Estimates for ideal, clean interfaces

With estimated r2SCAN+rVV10, we obtain for InAs(111)A on a zinc-blende BN(111)A substrate a work of separation per unit area of 1.7 J/m^2. With estimated r2SCAN+rVV10, we obtain for Li(111) on a DyH$_2$(111) substrate a work of separation per unit area of 1 J/m^2. With estimated r2SCAN+rVV10, we obtain for SrS$_2$(001) on a ZrSiO$_4$(110) substrate a work of separation per unit area of 0.9 J/m^2. With estimated r2SCAN+rVV10, we obtain for Pa-3 MgTe2(100) on Fm-3m SrCl2(110) a work of separation per unit area of 0.2 J/m^2. With estimated r2SCAN+rVV10, we obtain for PdTe(0001) on a NbSi$_2$(0001) substrate a work of separation per unit area of 3.1 J/m^2. Calculations on P63/mmc CuS(0001) on Fm-3m CeO2(111) with estimated r2SCAN+rVV10 (remark: this method failed a lab check: work of separation) yield a work of separation per unit area of 1.3 J/m^2. Calculations on R-3c GaF3(01-12) on R-3 ZnPtF6(01-12) with estimated r2SCAN+rVV10 yield a work of separation per unit area of 1.4 J/m^2. With estimated r2SCAN+rVV10, we obtain for Zr$_3$AlN(010) on a FeCo(110) substrate a work of separation per unit area of 4.2 J/m^2. Calculations on NbRu(101) on a ZrSi(010) substrate with estimated r2SCAN+rVV10 yield a work of separation per unit area of 4 J/m^2. With estimated r2SCAN+rVV10, we obtain for P-3m1 Ge2Sb2Te5(0001) on P63/mmc MoSe2(0001) a work of separation per unit area of 0.3 J/m^2. With estimated r2SCAN+rVV10, we obtain for TiSb$_2$(101) on a Na$_2$S(110) substrate (remark: this method failed a lab check: work of separation) a work of separation per unit area of 0.7 J/m^2. With estimated r2SCAN+rVV10, we obtain for YGa$_2$(10$\bar{1}$1) on a CdGeAs$_2$(100) substrate (remark: this method failed a lab check: work of separation) a work of separation per unit area of 1.4 J/m^2. With estimated r2SCAN+rVV10, we obtain for GdInO$_3$(10$\bar{1}$0) on a BaS(100) substrate a work of separation per unit area of 1.4 J/m^2. Calculations on CuAu(101) on a PtSi(101) substrate with estimated r2SCAN+rVV10 yield a work of separation per unit area of 2.5 J/m^2. Calculations on Pt$_2$Si(101) on a BeS(100) substrate with estimated r2SCAN+rVV10 (remark: this method failed a lab check: work of separation) yield a work of separation per unit area of 1.3 J/m^2. With estimated r2SCAN+rVV10, we obtain for Pt$_2$Si(100) on a HoTe(100) substrate a work of separation per unit area of 2 J/m^2. Calculations on Fm-3m LaBi(100) on P-3m1 Sm2O2S(0001) with estimated r2SCAN+rVV10 (remark: this method failed a lab check: work of separation) yield a work of separation per unit area of 0.9 J/m^2. With estimated r2SCAN+rVV10, we obtain for Ta$_2$Ni(110) on a t-HfO$_2$(001) substrate (remark: this method failed a lab check: work of separation) a work of separation per unit area of 3 J/m^2. Calculations on BaZnOS(110) on an InGaSb$_2$(100) [zincblende (110)] substrate with estimated r2SCAN+rVV10 yield a work of separation per unit area of 0.9 J/m^2. With estimated r2SCAN+rVV10, we obtain for Ce(001) on PdCoO2(01−12) (delafossite structure) (remark: this method has passed no lab check, and failed one on pairs that react) an interface separation energy of 3.7 J/m^2. With estimated r2SCAN+rVV10, we obtain for BaPd(111) on a Mo(100) substrate a work of separation per unit area of 2.5 J/m^2. With estimated r2SCAN+rVV10, we obtain for P63/mmc Mg(0001) on P4/nmm PaAs2(001) a work of separation per unit area of 1.3 J/m^2. Calculations on Fm-3m Ir(111) on I-42m Cu2CdGeSe4(001) with estimated r2SCAN+rVV10 (remark: this method failed a lab check: work of separation) yield a work of separation per unit area of 1.5 J/m^2. Calculations on CuGaS$_2$(110) on a SrHBr(001) substrate with estimated r2SCAN+rVV10 yield a work of separation per unit area of 0.2 J/m^2. With estimated r2SCAN+rVV10, we obtain for ZrB$_{12}$(100) on a FePt(001) substrate a work of separation per unit area of 5 J/m^2. With estimated r2SCAN+rVV10, we obtain for BaMg$_2$Sb$_2$(10$\bar{1}$1) on a TiO$_2$(100) [P4$_2$/mnm] substrate a work of separation per unit area of 0.7 J/m^2. Calculations on Hf(10$\bar{1}$0) on a TaSi$_2$(10$\bar{1}$0) substrate with estimated r2SCAN+rVV10 yield a work of separation per unit area of 4.2 J/m^2. With estimated r2SCAN+rVV10, we obtain for AlInP$_2$(112) [zincblende (110)] on a CaNb$_2$O$_6$(100) substrate a work of separation per unit area of 0.6 J/m^2. Calculations on Pm-3m YbHg(110) on F-43m HoNiSb(110) with estimated r2SCAN+rVV10 (remark: this method failed a lab check: work of separation) yield a work of separation per unit area of 1.9 J/m^2. Calculations on P4mm BaTiO3(100) on Fd-3m CoAl2O4(100) with estimated r2SCAN+rVV10 yield a work of separation per unit area of 2.4 J/m^2. Calculations on Hf$_2$Ge(211) on a BeO(11$\bar{2}$0) substrate with estimated r2SCAN+rVV10 (remark: this method failed a lab check: work of separation) yield a work of separation per unit area of 0.8 J/m^2. With estimated r2SCAN+rVV10, we obtain for NiSi$_2$(111) on a CoSi$_2$(110) substrate a work of separation per unit area of 2.5 J/m^2.